# Learned estimates of DFT results (not calculations)

With ML-RPBE, we obtain for the (10-11) surface of KY2Pt6 in P-3m1 an energy of adsorption of OH (GGA-RPBE) of -0.77 eV.